Estimates, from a fitted model

Columns: ML-estimated bandgap [eV]; ML-estimated polycrystalline bulk modulus [GPa]
Rb<sub>4</sub>Lu<sub>3</sub>Ag<sub>5</sub>Se<sub>6</sub>S<sub>3</sub> is 2.1, 35
Mn<sub>4</sub>P<sub>2</sub>Br<sub>3</sub> is 2.2, 27
Ca<sub>3</sub>Nb<sub>5</sub>S<sub>15</sub> is 1.4, 52
Ge<sub>0.5</sub>Sn<sub>0.5</sub>Bi<sub>2</sub>Te<sub>4</sub> is 0.20, 36
K<sub>0.95</sub>Ag<sub>0.05</sub>InTe<sub>2</sub>O<sub>6</sub> is 3.9, 42
Mn<sub>0.03</sub>SGe<sub>0.97</sub> is 1.5, 36
CoCr<sub>1.9</sub>Mn<sub>0.1</sub>O<sub>4</sub> is 2.7, 210
TiGa<sub>2</sub>O<sub>5</sub> is 3.6, 170
NaSm(PO3)2 is 6.0, 70
K0.95Li0.05CeSe2 is 2.3, 36
LaYbSe<sub>2</sub>O is 1.5, 78
Zn<sub>2</sub>In<sub>4</sub>Pd<sub>3</sub>S<sub>11</sub> is 1.7, 58
Sn0.96Pd0.04O2 is 3.6, 210
I4<sub>1</sub>/a PrTaO<sub>4</sub> is 4.7, 140
Ba<sub>3</sub>SiSe<sub>2</sub>O<sub>3</sub> is 3.4, 51
PPdO is 1.7, 100